Estimates, from a fitted model

compound | ML-estimated longitudinal sound speed [km/s]
NaLaO2 (P21/c): 5.1
Mn1.071Ag0.0188Cu0.0012Zn0.009Te (P6_3/mmc): 3.6
CdH6C7N4: 3.6
CaFeP: 5.8
HfInTe3 (R-3): 2.7
NbNiSb: 5.1
AlSiTe3: 3.1
Re7GeO16: 6.1
CrSnTe3: 2.8
Ag3Sr3GaP4: 4.6
InCuHgTe3 (F-43m): 3.2
Mn0.95Fe0.05: 5.4
Nb5B3: 7.6
Cu0.11InTe2Ag0.89: 3.2
Ta0.1Nb1.9S5: 4.4
Cs2AsF7: 2.3
PtSn6Mn6: 4.1
Ir0.18Cr0.82O2: 7.7
Sr3AlSb3F18: 3.7
Nb2Ni: 5.6
F2: 2.5
Ba0.97Ca0.03: 2.2
LaTa2N2O7 (I4/mmm): 5.7
Zn2GeH2S5: 4.6
SrBe1.9Cd0.1Sb2: 4.4
SrSnCu (P6_3/mmc): 3.9
As0.9P0.1O: 3.3
Ti2AlC0.18N0.82: 9
Mn1.071Ag0.0156Cu0.0044Zn0.009Te: 3.6